A fitted model's guesses for known or invented materials (not first-principles results).

| Compound | Space group | System | Functional | Remark | Result |
|---|---|---|---|---|---|
| orthorhombic TiGd₂O₅ | - | - | ML-DFT-r2SCAN | - | mean linear thermal expansion at 300 K 6.9 ppm/K |
| MgEr₂Se₄ | Fd3̄m | silver atom occupying a magnesium lattice site | ML-r2SCAN+rVV10 with HSE06 band edges | further charges may be stable; 4f levels left out | transition level above valence band (0/-1) 0.51 eV |
| Ag₂Tl₂SO | P2/m | - | ML-DFT-HSE06 | - | formation energy -0.32 eV/atom |
| amorphous 52BaO–48ZrO₂ (mol%) | - | - | ML-r2SCAN+rVV10 | a learned potential made the glass | formation energy -3.43 eV/atom |
| SnK₂Se₃ | P1̄ | (011̄)-oriented surface, from the bulk band edges | ML-r2SCAN+rVV10 | - | ionization energy 4.97 eV |
| Pt(111) on RhSi(110) (FeSi structure) | - | - | ML-r2SCAN+rVV10 | this method failed a lab check | work of separation 3.79 J/m² |
| β-Al0.25In0.5Ga1.25O3/β-Al0.75In0.5Ga0.75O3 on β-Ga2O3(001) | - | - | an ML model of a dielectric-dependent hybrid with spin–orbit coupling | this method failed a lab check | hole barrier from the first layer into the second 0.08 eV |
| dicalcium manganate | Pnma | - | ML-PBE0 | without LO-TO splitting | highest zone-center phonon frequency 796 cm-1 |